Approximate values from a learned model

[ML-r2SCAN] Sc3ZrN4 in P63/mmc, no. 194: formation energy = -2.12 eV/atom
[ML-r2SCAN+U] LaCr3Ti4O12 in Im-3, no. 204: formation energy = -3.01 eV/atom
[ML-r2SCAN] LaCoGeSi2 in I4mm: formation energy = -0.59 eV/atom
[ML-r2SCAN] GdGaGe5PbO15 in R-3m, no. 166: formation energy = -1.94 eV/atom